Surrogate-model predictions

We ran surrogate r2SCAN+rVV10 on Pnnm CrB4(101) on I-42d CuBSe2(101) (remark: this method failed a lab check: work of separation) and found that its W_sep is 1.76 J m⁻².
We ran surrogate r2SCAN+rVV10 on R-3m TlErS2(0001) on P63/mmc InSe(0001) and found that its W_sep is 0.19 J m⁻².
We ran surrogate r2SCAN+rVV10 on orthorhombic Sr2Si (010) on top of cubic Mg2Sn (111) and found that its W_sep is 1.17 J m⁻².
When tetragonal CuMnAs (001) on top of monoclinic YTaO4 (001) is calculated with surrogate r2SCAN+rVV10 (remark: this method failed a lab check: work of separation), the W_sep is 1.39 J m⁻².
When tetragonal Y2BiO2 (001) on top of cubic TbHg (111) is calculated with surrogate r2SCAN+rVV10, the W_sep is 2.19 J m⁻².
We ran surrogate r2SCAN+rVV10 on tetragonal VNi3 (112) on top of orthorhombic ZrPtGe (001) and found that its W_sep is 3.88 J m⁻².
We ran surrogate r2SCAN+rVV10 on Pm-3n Nb3Sn(100) on P6/mmm NdGa2(0001) and found that its W_sep is 3.06 J m⁻².
We ran surrogate r2SCAN+rVV10 on P42/mnm IrO2(100) on P6/mmm NbB2(0001) and found that its W_sep is 5.4 J m⁻².
We ran surrogate r2SCAN+rVV10 on cubic YPd3 (110) on top of tetragonal Zr3Te (101) and found that its W_sep is 3.13 J m⁻².
When Sn (100) in contact with SiC (110) (zinc blende type) is calculated with surrogate r2SCAN+rVV10 (remark: this method failed its lab check), the W_sep is 1.83 J m⁻².
When cubic Pd (110) on top of monoclinic Cu2GeSe3 (010) is calculated with surrogate r2SCAN+rVV10 (remark: this method failed a lab check: work of separation), the W_sep is 2.49 J m⁻².
When tetragonal TiGa3 (112) on top of cubic LaRh2 (110) is calculated with surrogate r2SCAN+rVV10, the W_sep is 3.2 J m⁻².
When hexagonal Ta5N6 (0001) on top of orthorhombic Ni3B (010) is calculated with surrogate r2SCAN+rVV10, the W_sep is 4.49 J m⁻².
We ran surrogate r2SCAN+rVV10 on monoclinic Zn2V2O7 (110) on top of cubic LiCl (100) and found that its W_sep is 0.3 J m⁻².
We ran surrogate r2SCAN+rVV10 on cubic FeCo (110) on top of trigonal SrMg2Bi2 (0001) (remark: this method failed a lab check: work of separation) and found that its W_sep is 1.82 J m⁻².
When cubic YPt3 (110) on top of tetragonal TaP (001) is calculated with surrogate r2SCAN+rVV10, the W_sep is 5.07 J m⁻².